These calculated values have been blurred a little, so none is exact

At the approximate HSE06 level, the C<sub>O</sub>–Sr<sub>Hf</sub> pair in ordered Hf<sub>0.5</sub>Zr<sub>0.5</sub>O<sub>2</sub> (Pc) (ordered mixed crystal) shows a binding energy E<sub>b</sub> ((C<sub>O</sub>–Sr<sub>Hf</sub>)<sup>-</sup> from C<sub>O</sub><sup>+</sup> + Sr<sub>Hf</sub><sup>2-</sup>, positive if bound) of 0.86 eV. According to approximate r²SCAN, the copper–vacancy pair moving on the zinc sublattice in zincblende zinc monoselenide (triply negative) (remark: The guest and the vacancy have formal charges of one sign, so they may repel, and be kept together only by the definition) has a migration energy (E<sub>m</sub>) for three-dimensional transport of 1.25 eV. According to approximate HSE06, the C<sub>Si</sub>–Sn<sub>Si</sub> pair in diamond cubic elemental silicon has a binding energy E<sub>b</sub> (neutral defects, positive if bound) of 0.21 eV. According to approximate HSE06, the Sn<sub>Ga</sub>–V<sub>O</sub> pair in β-gallium sesquioxide (remark: Sn_Ga–v_O(+3) has rearranged away from the named sites) has a binding energy E<sub>b</sub> (E<sub>F</sub> = E<sub>v</sub> + E<sub>g</sub>/2, positive if bound) of -0.98 eV. According to approximate r²SCAN, Mg<sub>i</sub> diffusion in 4H-carborundum (doubly positive) has an E<sub>m</sub> in the (0 0 1) plane of 2.5 eV. At the approximate HSE06 level, the C<sub>Ga</sub>–Mn<sub>Ga</sub> pair in wurtzite gallium mononitride shows a binding energy E<sub>b</sub> ((C<sub>Ga</sub>–Mn<sub>Ga</sub>)<sup>0</sup> from C<sub>Ga</sub><sup>+</sup> + Mn<sub>Ga</sub><sup>-</sup>, positive if bound) of 0.36 eV. According to approximate HSE06, the Ge<sub>Y</sub>–Ge<sub>Y</sub> pair in C-type yttrium sesquioxide (remark: some electrons of Ge_Y–Ge_Y(-4) may be the host's own; the host may rearrange around Ge_Y–Ge_Y(-4)) has a transition level (2-/4-) above E<sub>v</sub> of 5.1 eV. According to approximate HSE06, the N<sub>O</sub>–W<sub>In</sub> pair in InGaZnO<sub>4</sub> (indium gallium zinc oxide) (P2/m) (ordered mixed crystal) (remark: N_O–W_In(+5) is lower with its parts further apart; the host may rearrange around N_O–W_In(+5); N_O–W_In(+5) may not be converged; the host may rearrange around N_O(+2); W_In(+3) may not be converged) has a binding energy E<sub>b</sub> ((N<sub>O</sub>–W<sub>In</sub>)<sup>5+</sup> from N<sub>O</sub><sup>2+</sup> + W<sub>In</sub><sup>3+</sup>, positive if bound) of -0.4 eV. At the approximate HSE06 level, the Hf<sub>Al</sub>–Mg<sub>Al</sub> pair in theta-aluminum(III) oxide (C2/m) shows a binding energy E<sub>b</sub> (neutral defects, positive if bound) of 6.07 eV. At the approximate HSE06 level, F on O's site next to Si on Hf's site in HfO2 (Pca21) (remark: some electrons of F_O–Si_Hf(-5) may be the host's own; F_O–Si_Hf(-5) may not be converged; the host may rearrange around F_O–Si_Hf(-5)) shows a binding energy E<sub>b</sub> (n-type limit, E<sub>F</sub> = E<sub>c</sub>, positive if bound) of 1.97 eV. At the approximate HSE06 level, the Ga<sub>Al</sub>–Hf<sub>Al</sub> pair in wurtzite aluminium nitride (P6<sub>3</sub>mc) shows a binding energy E<sub>b</sub> (n-type limit, E<sub>F</sub> = E<sub>c</sub>, positive if bound) of 0.6 eV. At the approximate HSE06 level, the In<sub>Sn</sub>–N<sub>O</sub> pair in tetragonal rutile tin(IV) oxide (remark: at or just beyond a band edge in HSE06) shows a double acceptor level (-/2-) above E<sub>v</sub> of 2.9 eV.